lanthanum silver aluminum selenide La₂AgAlSe₅ in Cc, no. 9 by ML-r2SCAN meta-GGA → maximum e_31,f 0.57 C/m²
Y3BiS3O15 in P1 by ML-r2SCAN meta-GGA → maximum e_31,f 0.74 C/m²
yttrium silver selenide YAgSe₂ in P3m1, no. 156 by ML-r2SCAN meta-GGA → maximum e_31,f 0.58 C/m²
sodium oxide NaO₃ in Imm2, no. 44 by ML-r2SCAN and HSE06 → maximum e_31,f 0.44 C/m²
MoAs₄SO₁₂ in P2₁2₁2, no. 18 by ML-r2SCAN+rVV10 and r2SCAN → maximum e_31,f 0.218 C/m²
Ag2CdGeSe2S2 in C2 by ML-r2SCAN meta-GGA → maximum e_31,f 0.39 C/m²
AgSr₅BO₇ in I4̄2m, no. 121 by ML-r2SCAN meta-GGA → maximum e_31,f 0.45 C/m²
cobalt manganese sulfide Co₅MnS₈ in F4̄3m, no. 216 by ML-r2SCAN+U and HSE06 → maximum e_31,f 0.162 C/m²
thorium phosphide Th₃P₄ in I4̄3d, no. 220 by ML-r2SCAN+rVV10 and r2SCAN → maximum e_31,f 0.51 C/m²
Rb2HgSnS4 in Pmn21 by ML-r2SCAN meta-GGA → maximum e_31,f 0.283 C/m²
MgCdGe2P4 in I-4 by ML-r2SCAN+rVV10 and r2SCAN → maximum e_31,f 0.131 C/m²
ZnSr₂SbAs in Cmc2₁, no. 36 by ML-r2SCAN+rVV10 and r2SCAN → maximum e_31,f 0.322 C/m²